Machine-learning estimates, not calculations

3C-silicon carbide, $\mathrm{S_{C}}$-$\mathrm{O_{C}}$ | ML-estimated hybrid DFT (HSE06) | binding energy (positive if they attract) (O_C(0) + S_C(+2) + e⁻ → O_C–S_C(+1)): 1 eV
monoclinic HfO2 [P21/c], Be on Hf's site next to Nb on Hf's site | surrogate hybrid DFT (HSE06) | binding energy (positive if they attract) (Be_Hf(-2) + Nb_Hf(0) → Be_Hf–Nb_Hf(-2)): 0.22 eV
α-gallium nitride, $\mathrm{K_{i}}$-$\mathrm{P_{N}}$ | ML-hybrid DFT (HSE06) | binding energy (positive if they attract) (P_N(0) + K_i(+1) → P_N–K_i(+1)): 0.18 eV
diamond cubic silicon, $\mathrm{Cl_{i}}$-$\mathrm{B_{Si}}$ | ML-hybrid DFT (HSE06) | binding energy (positive if they attract) (Fermi level at the conduction band's bottom): 0.7 eV